Wherever a method is named below, the value is a machine-learned estimate of what it would give, not a calculation or measurement. Some random noise has been added.

As for S on O's site next to interstitial Zn in α-Al2O3 (R-3c), the association energy (neutral defects, energy released on pairing) with surrogate HSE06 comes out at about -0.2 eV.
For substitutional hydrogen on the arsenic site complexed with scandium at an interstitial site in CuAu-type In0.5Ga0.5As (ordered alloy), the binding energy of the complex for neutral pair from neutral constituents (positive if bound) at the surrogate HSE06 level of theory is 1.47 eV.
Based on surrogate HSE06, the association energy (isolated defects minus complex) for neutral defects for the arsenic-nitrogen pair (As(Ce)–N(O)) in fluorite ceria is estimated at 2.2 eV.
The value we adopt for the surrogate HSE06 binding energy of an adsorbed Mn atom paired with the Sc adatom at nearest-neighbour distance in 1L WS2 (remark: all defects neutral) is about 2.8 eV.
The value we adopt for the surrogate HSE06 pair binding energy (neutral pair from neutral constituents, isolated defects minus complex) of the Te_{O}-Se_{O} associate in beta-gallia is -1.3 eV.
Method: surrogate HSE06; property: pair binding energy (positive means attraction) for neutral defects; structure: the complex formed by cobalt replacing titanium and a platinum interstitial in rutile TiO2 (#136); value: 3.47 eV.
Checked the surrogate HSE06 association energy (neutral pair from neutral constituents, energy released on pairing) for a complex of Pd at an interstitial site and vanadium at an interstitial site in calcium difluoride (Fm-3m, no. 225) and got about 0.65 eV.
